MgCu2/Si (110), with interfacial In was studied in ML-r2SCAN, where its areal energy density of the interface equals 0.78 J/m2.